Estimates from a network trained on simulations for possibly hypothetical materials (not calculations)

Calculations on non-crystalline Ge₇Te₉₃ (at.%) with ML-r2SCAN with HSE06's shift (remark: a learned potential made the glass; this method failed a lab check) yield an estimated Tauc gap of 0.50 eV.
With ML-r2SCAN with HSE06's shift, we obtain for non-crystalline Sb₇₂Te₁₅S₁₃ (at.%) (remark: a learned potential made the glass; this method failed a lab check) an estimated Tauc gap of 0.31 eV.
Calculations on amorphous As54Te46 with ML-r2SCAN with HSE06's shift (remark: a learned potential made the glass; this method failed a lab check) yield an estimated Tauc gap of 0.68 eV.
With ML-r2SCAN with HSE06's shift, we obtain for amorphous Ge37As19Pb44 (remark: a learned potential made the glass; this method failed a lab check) an estimated Tauc gap of 0.62 eV.
With ML-r2SCAN with HSE06's shift, we obtain for non-crystalline La₅₅Ge₂₀As₂₅ (at.%) (remark: a learned potential made the glass; this method failed a lab check) an estimated Tauc gap of 2.02 eV.
Calculations on non-crystalline La₀.₉Lu₀.₁O₀.₆N₀.₆ with ML-r2SCAN with HSE06's shift (remark: a learned potential made the glass; this method failed a lab check) yield an estimated Tauc gap of 2.63 eV.
Calculations on non-crystalline (HfO₂)₀.₄₈₄(Ta₂O₅)₀.₁₉₁(TiO₂)₀.₂₄₂(Nb₂O₅)₀.₀₈₃ with ML-r2SCAN with HSE06's shift (remark: a learned potential made the glass; this method failed a lab check) yield an estimated Tauc gap of 4.34 eV.
With ML-r2SCAN with HSE06's shift, we obtain for non-crystalline (Ta₂O₅)₀.₄₈₁(HfO₂)₀.₂₉₆(BaO)₀.₁₉₃(SiO₂)₀.₀₃ (remark: a learned potential made the glass; this method failed a lab check) an estimated Tauc gap of 4.83 eV.
With ML-r2SCAN with HSE06's shift, we obtain for amorphous Ti78La18Nb4 oxide (remark: a learned potential made the glass; this method failed a lab check) an estimated Tauc gap of 4.15 eV.
Calculations on non-crystalline (TeO₂)₀.₆₅₃(TiO₂)₀.₃₁₁(La₂O₃)₀.₀₃₆ with ML-r2SCAN with HSE06's shift (remark: a learned potential made the glass; this method failed a lab check) yield an estimated Tauc gap of 3.61 eV.
With ML-r2SCAN with HSE06's shift, we obtain for non-crystalline Sb₅₆Se₂₀S₂₄ (at.%) (remark: a learned potential made the glass; this method failed a lab check) an estimated Tauc gap of 0.72 eV.
With ML-r2SCAN with HSE06's shift, we obtain for amorphous Sb17As15Te68 (remark: a learned potential made the glass; this method failed a lab check) an estimated Tauc gap of 0.56 eV.
With ML-r2SCAN with HSE06's shift, we obtain for non-crystalline Hf₀.₇₁Si₀.₂₉O₀.₆₃₃N₀.₉₁₁ (remark: a learned potential made the glass; this method failed a lab check) an estimated Tauc gap of 3.43 eV.
With ML-r2SCAN with HSE06's shift, we obtain for amorphous Si68Mg22Zr10 oxide (remark: a learned potential made the glass; this method failed a lab check) an estimated Tauc gap of 5.89 eV.
With ML-r2SCAN with HSE06's shift, we obtain for non-crystalline Al₀.₅₅Si₀.₄₅O₁.₀₃₁N₀.₄₆₃ (remark: a learned potential made the glass; this method failed a lab check) an estimated Tauc gap of 5.29 eV.
Calculations on non-crystalline Ti₃₀La₂₃Se₄₇ (at.%) with ML-r2SCAN with HSE06's shift (remark: a learned potential made the glass; this method failed a lab check) yield an estimated Tauc gap of 2.46 eV.